Output of a DFT surrogate (not first-principles results)

ML-r²SCAN gives Na3SnF7 (Imma) an estimated bandgap of 5.67 eV.